Formula, Space group, Method, V/N [A^3/atom]
SiRe8, P-1, ML-r2SCAN meta-GGA, 14.4